Machine-learning estimates, not calculations

According to estimated r2SCAN+rVV10, a PtCoO2(0001)/Ni3C(01-12) stack has a work of separation of 5.35 J/m2.

According to estimated r2SCAN+rVV10, a Pm(0001)/ScB2(10-11) stack has a work of separation of 2.6 J/m2.

According to estimated r2SCAN+rVV10, a Be(0001)/ThP(100) stack has a work of separation of 1.72 J/m2.

At the estimated r2SCAN+rVV10 level, a CuGaS2(110)/RbLuSe2(10-14) stack shows a work of separation of 0.49 J/m2.

According to estimated r2SCAN+rVV10, an AlB2-type YSi2(11-20)/LuVO4(100) stack (remark: this method failed a lab check: work of separation) has a work of separation of 0.63 J/m2.

At the estimated r2SCAN+rVV10 level, a GdSb(100)/NbRu(110) stack shows a work of separation of 2.79 J/m2.

According to estimated r2SCAN+rVV10, Fm-3m Ca(110) on Pnma SrHfO3(010) (remark: this method failed a lab check: work of separation) has a work of separation of 1.4 J/m2.

At the estimated r2SCAN+rVV10 level, a WN(10-10)/orthorhombic SrZrO3(101) stack (remark: this method failed a lab check: work of separation) shows a work of separation of 1.77 J/m2.

According to estimated r2SCAN+rVV10, a SrTl(110)/NbAs(103) stack has a work of separation of 1.5 J/m2.

At the estimated r2SCAN+rVV10 level, a Ru(0001)/Ti3InN(100) stack shows a work of separation of 4.53 J/m2.

According to estimated r2SCAN+rVV10, a TiSb2(101)/AgAlS2(110) stack (remark: this method failed a lab check: work of separation) has a work of separation of 0.89 J/m2.

At the estimated r2SCAN+rVV10 level, a BaF2(111)/Y3TaO7(110) stack shows a work of separation of 1.04 J/m2.

According to estimated r2SCAN+rVV10, P63/mcm Zr5Al3C(10-10) on Pnma SrSnO3(001) (remark: this method failed a lab check: work of separation) has a work of separation of 3.47 J/m2.

According to estimated r2SCAN+rVV10, a MoB2(10-14)/ZrTe(10-10) stack has a work of separation of 1.04 J/m2.

At the estimated r2SCAN+rVV10 level, I-42d CdSnAs2(110) on Pnma LaYO3(100) shows a work of separation of 1.2 J/m2.

At the estimated r2SCAN+rVV10 level, a TiSi(210)/K2PtCl6(100) stack (remark: this method failed a lab check: work of separation) shows a work of separation of 0.5 J/m2.